Estimates, from a fitted model

# ML-estimated volume per atom [Å³ per atom]; ML-estimated rigidity modulus [gigapascals]
Mg(NH₃)₂Cl₂ is 11.56 13.9
RbScTe₃ is 34.0 14.1
RbClF₆ (R-3) is 15.40 7.8
HfGeAu2 (Fm-3m) is 17.33 27.6
Sr3Dy2P4S16 (Pbcn) is 23.7 18.1
K₂TbP₅O₁₅ (P4/mbm) is 14.31 24.3
Mg₂CeH₇Ni is 9.56 43.9
Ba₂SrMnNb₂S₀.₄₅O₈.₅₅ is 14.32 65